| compound | symmetry | system | functional | remark | transition level above valence band (+1/0) [eV] |
|---|---|---|---|---|---|
| AsNbO5 | P4/n | N_O center | ML-HSE | further charges may be stable | 1.71 |
| In6O12W | R-3 | H_i center | ML-r2SCAN with HSE06 band edges | further charges may be stable | 3.58 |